- maricite-type AgMgVO4, H_i: ML-HSE06 (remark: further charges may be stable) transition level above valence band (+1/0) 2.39 eV
- GaAl2As3 (Cc), As_i: ML-r2SCAN+rVV10 with HSE06 band edges (remark: further charges may be stable) transition level above valence band (+1/0) 0.73 eV
- Rb2WO4 (C2/m), Nb_W: ML-HSE06 (remark: further charges may be stable) transition level above valence band (+1/0) 1.11 eV
- Sr2InNbO6 (Fm-3m), V_O: ML-r2SCAN with HSE06 band edges (remark: further charges may be stable) transition level above valence band (+1/0) 3.19 eV
- BiIn2GaS6 (P21/m), Si on Ga's site: ML-r2SCAN+rVV10 with HSE06 band edges (remark: further charges may be stable) transition level above valence band (+1/0) 2.60 eV
- BiI3 (P-31m), Te_Bi: ML-HSE06 (remark: further charges may be stable) transition level above valence band (+1/0) 1.48 eV
- P4ON6 (Pnnm), Cl_O: ML-r2SCAN with HSE06 band edges (remark: further charges may be stable) transition level above valence band (+1/0) 2.75 eV
- K5LaMo4O16 (Imma), Mo_La: ML-HSE06 (remark: further charges may be stable) transition level above valence band (+1/0) 3.18 eV
- YTaO4 (C2/c), Cl_O: ML-r2SCAN with HSE06 band edges (remark: further charges may be stable) transition level above valence band (+1/0) 4.35 eV
- SrCuSeF (P21), H_i: ML-r2SCAN with HSE06 band edges (remark: further charges may be stable) transition level above valence band (+1/0) 0.82 eV
- AgScS2 (P-3m1), Ag_i: ML-HSE06 (remark: further charges may be stable) transition level above valence band (+1/0) 1.91 eV
- V2S5 (Pnma), Li_i: ML-HSE06 (remark: further charges may be stable) transition level above valence band (+1/0) 0.94 eV